Task: estimate the ML model of a learned potential result for amorphous As34Ge36S30.
Answer: density (d) 4.04 g/cm3

Q: What does an ML model of a learned potential give for amorphous Mg56Si37Ti7 oxynitride with 9% N?
A: The density (d) is 2.84 g/cm3.

Q: What does an ML model of a learned potential give for amorphous Sb23Si37S40?
A: The density (d) is 3.04 g/cm3.

Task: estimate the ML model of a learned potential result for amorphous As33Sb8Se59.
Answer: density (d) 4.42 g/cm3

Task: estimate the ML model of a learned potential result for amorphous Sb17Ga8Se75.
Answer: density (d) 4.80 g/cm3

Q: What does an ML model of a learned potential give for amorphous Ge13S87?
A: The density (d) is 2.15 g/cm3.

Q: What does an ML model of a learned potential give for amorphous Si9Ga12Sb5Se74?
A: The density (d) is 4.16 g/cm3.

Task: estimate the ML model of a learned potential result for amorphous Sb22Te78.
Answer: density (d) 6.09 g/cm3

Q: What does an ML model of a learned potential give for amorphous Si0.63Sc0.37O1.581N0.156?
A: The density (d) is 2.81 g/cm3.

Task: estimate the ML model of a learned potential result for amorphous Ga20Si5Se75.
Answer: density (d) 4.20 g/cm3

Task: estimate the ML model of a learned potential result for amorphous Sc–Si–O–N (19.6 at.% Sc, 18.1 at.% Si, 55.4 at.% O and 6.8 at.% N).
Answer: density (d) 3.12 g/cm3

Task: estimate the ML model of a learned potential result for amorphous As21Si18Ga7S54.
Answer: density (d) 2.49 g/cm3

Task: estimate the ML model of a learned potential result for amorphous Ga17Te9As74.
Answer: density (d) 4.81 g/cm3

Q: What does an ML model of a learned potential give for amorphous As16Si20Ge8S56?
A: The density (d) is 2.28 g/cm3.

Q: What does an ML model of a learned potential give for amorphous Ge24Se45Te31?
A: The density (d) is 4.53 g/cm3.

Q: What does an ML model of a learned potential give for amorphous Al49Y28Si23 oxide?
A: The density (d) is 3.48 g/cm3.

Q: What does an ML model of a learned potential give for amorphous Si96Al4 oxynitride with 38% N?
A: The density (d) is 2.62 g/cm3.

Q: What does an ML model of a learned potential give for amorphous Ga0.76Y0.24O1.018N0.321?
A: The density (d) is 4.61 g/cm3.

Task: estimate the ML model of a learned potential result for amorphous Ga29Ge32S34Se5.
Answer: density (d) 4.04 g/cm3

Q: What does an ML model of a learned potential give for amorphous Se72Al18Ta10 oxynitride with 35% N?
A: The density (d) is 4.23 g/cm3.

Q: What does an ML model of a learned potential give for amorphous Ga0.9Al0.1O0.83N0.447?
A: The density (d) is 4.30 g/cm3.

Task: estimate the ML model of a learned potential result for amorphous Si0.95Ti0.05O1.479N0.347.
Answer: density (d) 2.43 g/cm3

Task: estimate the ML model of a learned potential result for amorphous Si0.71Al0.25Y0.04O1.046N0.539.
Answer: density (d) 2.80 g/cm3

Q: What does an ML model of a learned potential give for amorphous As41Sb8Ge8Te34Se9?
A: The density (d) is 5.14 g/cm3.